Learned estimates of DFT results for real and hypothetical materials.

With ML-r²SCAN, we obtain for a TiPbTeO<sub>6</sub>(0001) slab [P312] an ionization potential of 5.86 eV.
Calculations on the (11-20) surface of CdGa4P4O [R3m] with ML-r2SCAN+rVV10 yield an ionization potential of 5.58 eV.
Calculations on a MoHgSe<sub>2</sub>(21-31) slab [P-6m2] with ML-r2SCAN+rVV10 yield an ionization potential of 5.01 eV.
Calculations on a Sr<sub>6</sub>Rb<sub>3</sub>K<sub>2</sub>Br<sub>17</sub>(100) slab [Cm] with ML-r²SCAN yield an ionization potential of 6.58 eV.
With ML-r2SCAN+rVV10, we obtain for a HfGe<sub>2</sub>O<sub>6</sub>(111) slab [Pbcn] an ionization potential of 7.50 eV.
Calculations on a CoMg<sub>2</sub>O<sub>4</sub>(210) slab [P4<sub>1</sub>22] with ML-r²SCAN yield an ionization potential of 5.38 eV.
With ML-r2SCAN+U+rVV10, we obtain for a MgCs<sub>2</sub>F<sub>4</sub>(001) slab [I4/mmm] an ionization potential of 6.00 eV.
With ML-r2SCAN+rVV10, we obtain for an ordered Hf<sub>0.75</sub>Zr<sub>0.25</sub>O<sub>2</sub>(102) slab [I-42m] an ionization potential of 6.98 eV.
With ML-r²SCAN, we obtain for an AlGaMgGeP<sub>4</sub>(001) slab [P2<sub>1</sub>] an ionization potential of 5.50 eV.
With ML-r2SCAN+rVV10, we obtain for an InZn<sub>6</sub>AgTe<sub>8</sub>(001) slab [P-42m] an ionization potential of 5.19 eV.
With ML-r2SCAN+rVV10, we obtain for a Cd<sub>2</sub>TlRbAs<sub>2</sub>S<sub>6</sub>(110) slab [Pmn2<sub>1</sub>] an ionization potential of 5.21 eV.
With ML-r2SCAN+rVV10, we obtain for the (101) surface of Tl2TiS3 [C2/c] an ionization potential of 5.41 eV.
Calculations on the (210) surface of Cd4BeTe5 [I-4] with ML-r2SCAN+rVV10 yield an ionization potential of 5.54 eV.
With ML-r²SCAN, we obtain for a Sr<sub>3</sub>Si<sub>5</sub>O<sub>17</sub>(001) slab [P-1] an ionization potential of 6.15 eV.
With ML-r²SCAN, we obtain for the monoclinic K3RbNd4Pd4O12 (001) surface [#5] (remark: 4f levels left out) an ionization potential of 1.80 eV.
Calculations on the (001) surface of Cs3RbTlAl3S8 [P-1] with ML-r2SCAN+rVV10 yield an ionization potential of 4.73 eV.
Calculations on the (100) surface of HfP2O6 [Pa-3] with ML-r²SCAN yield an ionization potential of 7.64 eV.
Calculations on the (102) surface of Fr2Na2AgBiI2Br6 [P21] with ML-r²SCAN yield an ionization potential of 5.80 eV.
Calculations on the (021) face of gold(III) phosphate (AuPO<sub>4</sub>) [Cmcm] with ML-r²SCAN yield an ionization potential of 7.91 eV.
Calculations on a HfCeO<sub>4</sub>(01-12) slab [R-3m] with ML-r2SCAN+rVV10 yield an ionization potential of 6.92 eV.
Calculations on an ordered Cd<sub>0.5</sub>Zn<sub>0.5</sub>Se(112) slab [P-4m2] with ML-r2SCAN+rVV10 yield an ionization potential of 5.95 eV.
Calculations on the (031) surface of Ba3PdI6F6 [P21212] with ML-r²SCAN yield an ionization potential of 5.77 eV.
Calculations on the (100) surface of Sr2VO4 [I4/mmm] with ML-r2SCAN+U yield an ionization potential of 2.91 eV.
Calculations on a W<sub>2</sub>Tl<sub>2</sub>O<sub>7</sub>(100) slab [P2<sub>1</sub>/c] with ML-r²SCAN yield an ionization potential of 5.66 eV.